Machine-learning estimates, not calculations

## cubic cadmium(II) telluride, Na–Zn defect pair (Na$_\text{Cd}$–Zn$_\text{Cd}$)
estimated hybrid DFT (HSE06) results
complex binding energy (positive means attraction) for Na$_\text{Cd}^{-1}$ + Zn$_\text{Cd}^{0}$ → (Na$_\text{Cd}$-Zn$_\text{Cd}$)$^{-1}$: 0.05 eV

## zinc blende indium monophosphide (No. 216), B–F defect pair (B$_\text{In}$–F$_\text{P}$)
ML-hybrid DFT (HSE06) results
complex binding energy (positive means attraction) for B$_\text{In}^{0}$ + F$_\text{P}^{0}$ → (B$_\text{In}$-F$_\text{P}$)$^{0}$: 0.7 eV